Estimates for ideal, clean interfaces

{"formula": "cobalt (10-11) (P6_3/mmc) deposited on V2GaC (0001) (P6_3/mmc)", "xc": "estimated r²SCAN+rVV10", "work of interfacial separation [J m⁻²]": 5.28}
{"formula": "V3Sn (100) (Pm-3n) deposited on nickel monosilicide (001) (Pnma)", "xc": "estimated r²SCAN+rVV10", "work of interfacial separation [J m⁻²]": 3.65}